Task: estimate the ML-DFT-r2SCAN result for amorphous Mo38Ta34W28 alloy (at.%) (remark: a learned potential made the glass; the modulus is about 15% above a fully relaxed glass's).
Answer: Young's modulus 175 GPa

Task: estimate the ML-r2SCAN+rVV10 result for amorphous Hf60Sr21Zr11La8 oxide (remark: a learned potential made the glass).
Answer: Young's modulus 111 GPa

Q: What does ML-DFT-r2SCAN give for amorphous Zr40Nb57Sc3 (remark: a learned potential made the glass; the modulus is about 15% above a fully relaxed glass's)?
A: The Young's modulus is 74 GPa.

Q: What does ML-r2SCAN+rVV10 give for amorphous W40Hf34Si26 oxide (remark: a learned potential made the glass)?
A: The Young's modulus is 55 GPa.

Q: What does ML-r2SCAN+rVV10 give for amorphous In51Sr49 oxide (remark: a learned potential made the glass)?
A: The Young's modulus is 69 GPa.

Q: What does ML-r2SCAN+rVV10 give for a-C45H39Si16 (ρ = 2.226 g/cm³) (remark: a learned potential made the glass)?
A: The Young's modulus is 158 GPa.

Task: estimate the ML-r2SCAN+rVV10 result for a-P12Te48Se40 (at.%) (remark: a learned potential made the glass).
Answer: Young's modulus 16.9 GPa

Q: What does ML-DFT-r2SCAN give for amorphous Pt85Co5B10 alloy (at.%) (remark: a learned potential made the glass; the modulus is about 15% above a fully relaxed glass's)?
A: The Young's modulus is 104 GPa.

Q: What does ML-r2SCAN+rVV10 give for amorphous Si68La32 oxynitride with 32% N (remark: a learned potential made the glass)?
A: The Young's modulus is 100 GPa.

Q: What does ML-r2SCAN+rVV10 give for amorphous Mg54Ag46 oxide (remark: a learned potential made the glass)?
A: The Young's modulus is 90 GPa.

Q: What does ML-r2SCAN+rVV10 give for amorphous Bi80Al20 oxide (remark: a learned potential made the glass)?
A: The Young's modulus is 48.8 GPa.

Q: What does ML-r2SCAN+rVV10 give for a-(Al2O3)0.667(ZrO2)0.183(SiO2)0.15 (remark: a learned potential made the glass)?
A: The Young's modulus is 148 GPa.